ML estimates for real and hypothetical materials (not calculations):

Task: estimate the ML model of a dielectric-dependent hybrid+SOC result for the β-Al₀.₅In₀.₅GaO₃–β-(Al₀.₇₅In₀.₂₅)₂O₃ heterointerface (substrate: β-Al₀.₂₅Ga₁.₇₅O₃(−201)) (remark: this method failed a lab check).
Answer: valence band offset of β-Al₀.₅In₀.₅GaO₃ with respect to β-Al₁.₅In₀.₅O₃ 0.5 eV

Task: estimate the ML model of a dielectric-dependent hybrid+SOC result for the SrSn₀.₂₅Ti₀.₇₅O₃–LaAl₀.₅Sc₀.₅O₃ heterointerface (substrate: LSAT(001)) (remark: this method failed a lab check).
Answer: valence band offset of SrSn₀.₂₅Ti₀.₇₅O₃ with respect to LaAl₀.₅Sc₀.₅O₃ 0.0 eV